Approximate values: calculated results with some random noise added.

The approximate DFT-HSE06 value of the metastable transition level below conduction band (+4/+3) for F replacing O next to N replacing O (F_O–N_O) in zircon-type ZrSiO4 is about 6.01 eV.
The predicted hole barrier from the first layer into the second for the interface of AlxGa1−xAs (x = 0.125) with GaAs, coherently strained to (001)-oriented GaAs, using approximate HSE06 with spin–orbit coupling, is -0.2 eV.
Approximate DFT-r2SCAN puts the upper bound on the migration barrier (in all three dimensions) for P migration by the interstitial mechanism in LiTaO3 (R3c, rhombohedral, charge +3) at 3.84 eV.
[approximate r²SCAN+rVV10 with HSE06 band edges] The electron barrier from the lower sheet into the upper for a vertical MoxW1−xSe2 (x = 0.75)/MoSSe heterostructure of monolayers is 0.1 eV.
The binding energy (positive if they attract) (between neutral defects) for B replacing C next to B replacing C (B_C–B_C) in zinc-blende SiC, according to approximate DFT-HSE06, is about 0.6 eV.
For reference, the approximate DFT-r2SCAN transition level above valence band (0/-1) for Al replacing Hf next to a vacancy on the O sublattice (Al_Hf–V_O) in HfO2 (#29) is about 3.66 eV.
The approximate DFT-HSE06 data give the binding energy (positive if they attract) (Fermi level at the conduction band's bottom) for Ti replacing Zr next to the F interstitial (Ti_Zr–F_i) in monoclinic ZrO2 (#14) (remark: Ti_Zr–F_i can rearrange into a lower defect; F_i can rearrange into a lower defect) as about -0.18 eV.
If you need the segregation energy from the bulk for Se for Si in plane 2 (site 3, with 4 Si as neighbours) at a contact of amorphous Ti0.33Si0.67 on Si, sample 1, approximate r²SCAN (VASP, relaxed) gives -1.73 eV.
For a Σ3(112) W grain boundary co-doped with H at interstitial position 1 and Si on the large-volume W site (3-fold cell), we find the approximate r²SCAN (Ansatz, on a learned potential's structure, mesh ang: 24) segregation energy per defect to be about -0.14 eV.
If approximate DFT-r2SCAN is used for Sr solute in hcp Co at 800 K, the resulting segregation energy at the deepest site is -1.91 eV.
[approximate DFT-HSE06] The binding energy (positive if they attract) (between neutral defects) for Al replacing Si next to O replacing C (Al_Si–O_C) in 3C-SiC (#216) (remark: Al_Si(0) may not be converged) is about 3.03 eV.
We report the approximate r²SCAN (Ansatz, on a learned potential's structure, coarse mesh) segregation energy per defect for a (10-11) grain boundary in Ru with O in hole 2 as about -1.45 eV.
What does approximate DFT-HSE06 give for the binding energy (positive if they attract) (between neutral defects) of C replacing O next to the Cu interstitial (C_O–Cu_i) in monoclinic HfO2 (remark: a level of C_O–Cu_i may be missing)? about 3.66 eV.
With approximate DFT-r2SCAN, the transition level above valence band (0/-2) for Sc replacing Hf next to Y replacing Hf (Sc_Hf–Y_Hf) in HfZrO4 (#7, ordered alloy phase) is -0.16 eV.
For P replacing Si (P_Si) in zircon-type ZrSiO4, the approximate DFT-HSE06 metastable transition level above valence band (+1/0) is 6.00 eV.
The value we adopt for the approximate r²SCAN+rVV10 work of separation of Nb2C(201) deposited on Ba3P4(010) (remark: this method failed a lab check: work of separation) is 2.81 J/m².
The approximate r²SCAN+rVV10 with HSE06 band edges hole barrier from the lower sheet into the upper for a vertical WS2/ZrNI heterostructure of monolayers (remark: this method failed a lab check: barrier for holes) is 0.4 eV.
Approximate DFT-r2SCAN puts the segregation energy (from the interior of Si) for P_Ge or P_Si at the Ge/Si(001) interface (1.69×10¹⁴ cm⁻²) at 0.02 eV.
